Estimates, from a fitted model

For each compound: ML-estimated thermal conductivity [W/mK]; ML-estimated formation enthalpy [eV/atom]; ML-estimated coefficient of thermal expansion [ppm/°C]; ML-estimated Debye characteristic temperature [K]; ML-estimated bulk modulus K [gigapascals]
Ga$_{2}$MgGeS$_{6}$ = 1.82 -0.98 9.0 299 41.3
V$_{5}$Br$_{4}$F$_{10}$ = 3.04 -2.61 19.8 252 22.6
Ba$_{0.89}$Sr$_{0.11}$F$_{2}$ = 3.48 -4.18 21.0 287 58
Tm$_{8}$Cs$_{2}$S$_{13}$ = 1.56 -2.26 11.1 245 55
Mg$_{2}$Ge$_{0.55}$Si$_{0.45}$ (space group #225) = 3.95 -0.31 13.7 516 54
BiMnCu = 2.68 0.02 15.4 193 55
Zr$_{6.22}$Mn$_{0.73}$Te$_{1.9475}$S$_{0.1025}$ = 5.0 -0.67 10.3 284 110
LiSe = 1.60 -1.04 26.5 262 27.5
Sc$_{0.97}$Yb$_{0.03}$BO$_{3}$ = 19.1 -3.37 4.3 695 168
CuCr1.56Sn0.44S4 = 1.60 -0.74 10.3 321 87
Ni5As3O12F = 4.89 -1.51 10.3 516 144
MnGeO = 7.3 -1.22 13.2 361 88
LiSbSe$_{6}$P$_{2}$ = 1.15 -0.38 17.4 178 25.0
LiY0.7Lu0.3F4 = 4.32 -4.05 12.9 401 83
NiY$_{2}$Ba$_{2}$Te$_{2}$O$_{12}$ = 2.41 -2.51 10.9 412 117
LiMgBi$_{0.75}$Ir$_{0.25}$ = 2.01 -0.46 18.6 235 45.8
Ca2YbBi2 = 1.64 -1.02 16.3 181 38.7
LaCoAuSe = 2.83 -0.94 14.3 205 90
Al$_{3}$Se$_{8}$ (space group #148) = 1.18 -0.70 17.3 211 21.1
CsYSe2 = 1.79 -2.01 16.1 218 38.8
RuHo6Sb2 = 2.89 -0.77 12.4 215 68
CoMnSe2 = 2.57 -0.57 12.8 224 51
YbBa$_{2}$N$_{2}$ = 1.52 -0.97 15.3 200 48.3
SnTe$_{0.16}$Se$_{0.84}$ = 0.81 -0.41 18.0 201 39.7